Formula & Space group & Functional & Im ε$_{inter}$ at ħω = 0.75 eV \\
\hline
Sr3La3Al2Tl2B2 & Immm & ML-r2SCAN meta-GGA & 28.0 \\
Pr$_{3}$Hf$_{2}$Mg$_{2}$VGa$_{4}$ & R3m, rhombohedral & ML-r2SCAN meta-GGA & 34.8 \\
Mg$_{2}$PdCu$_{3}$ & Pmm2, orthorhombic & ML-r2SCAN meta-GGA & 40.9 \\
La$_{2}$SiAs$_{2}$Pt$_{3}$Rh & P1, triclinic & ML-r2SCAN meta-GGA & 32.4 \\
Ta$_{3}$CoGe$_{2}$C & Fd$\bar{3}$m, cubic & ML-r2SCAN meta-GGA & 48.0 \\
GeCrCoSi$_{2}$ & I$\bar{4}$m2, tetragonal & ML-r2SCAN meta-GGA & 24.3 \\
Mg$_{3}$Cu$_{2}$RhIn$_{3}$ & Pm, monoclinic & ML-r2SCAN meta-GGA & 66 \\
ScCu3As2 & P-3m1 & ML-r2SCAN meta-GGA & 12.3 \\
Dy$_{2}$MgCu$_{5}$Ag$_{3}$Pd$_{3}$ & F$\bar{4}$3m, cubic & ML-r2SCAN meta-GGA & 65 \\
Co3NiSi4 & P21 & ML-r2SCAN meta-GGA & 16.5 \\
NpNi$_{2}$Si$_{2}$ & I4/mmm, tetragonal & ML-r2SCAN meta-GGA & 43.9 \\
MgAg$_{6}$Zn$_{5}$ & Cmmm, orthorhombic & ML-r2SCAN meta-GGA & 12.3 \\
CoBi$_{3}$ & P2$_{1}$/c, monoclinic & ML-r²SCAN+rVV10 & 42.1 \\
La$_{2}$PtGa$_{4}$Al$_{3}$ & P$\bar{4}$m2, tetragonal & ML-r2SCAN meta-GGA & 50.3 \\
BaRuAl$_{3}$ & Pm$\bar{3}$m, cubic & ML-r2SCAN meta-GGA & 5.6 \\
BaSrIn4 & Pmn21 & ML-r2SCAN meta-GGA & 25.2 \\
As$_{3}$Pt$_{2}$Sc$_{3}$ & Cmcm, orthorhombic & ML-r2SCAN meta-GGA & 20.6 \\
TiFe$_{3}$ReNi$_{2}$Pd$_{9}$ & P2$_{1}$/m, monoclinic & ML-r2SCAN meta-GGA & 60 \\
Ce$_{2}$NiB$_{10}$ & R$\bar{3}$m, rhombohedral & ML-r2SCAN meta-GGA & 35.9 \\
ZrRhPd$_{4}$ & F$\bar{4}$3m, cubic & ML-r2SCAN meta-GGA & 73 \\
Sc$_{10}$In$_{3}$Sb$_{3}$ & P$\bar{6}$2m, hexagonal & ML-r2SCAN meta-GGA & 29.0 \\
Sr3Ni2Ge4Sb2 & Immm & ML-r2SCAN meta-GGA & 29.2 \\
LaAcAsSe & R3m, rhombohedral & ML-r²SCAN+rVV10 & 1.19 \\
Ca$_{3}$Al$_{2}$Ga$_{9}$ & Immm, orthorhombic & ML-r2SCAN meta-GGA & 49.5 \\